Machine-learning estimates for real and hypothetical materials

Calculations on NiErB₄(010) surface in Pbam with an ML model of the study of adsorption in HSE06+D4 (starting from r2SCAN+rVV10's structures) yield a HSE06+D4 adsorption energy of oxygen of -1.87 eV. With ML-r²SCAN, we obtain for AlGa₈Y₂(100) surface in P4/mmm a ΔE_NH₃* (r2SCAN) of -0.98 eV.